Surrogate-model predictions

ML-predicted r²SCAN+rVV10 run on La(001) on top of BeO(10−10) (remark: this method failed a lab check: a work of adhesion's change between two substrates) finished: work of separation = 0.66 J/m²
ML-predicted r²SCAN+rVV10 run on film of hexagonal ScB2(11-20) on orthorhombic PtSi(011) finished: work of separation = 4.17 J/m²
ML-predicted r²SCAN+rVV10 run on Fm-3m Ni(111) on I41/amd YSi2(001) finished: work of separation = 3.56 J/m²
ML-predicted r²SCAN+rVV10 run on Fm-3m ScB12(111) on P-3m1 CaMg2Sb2(0001) (remark: this method failed a lab check: work of separation) finished: work of separation = 1.77 J/m²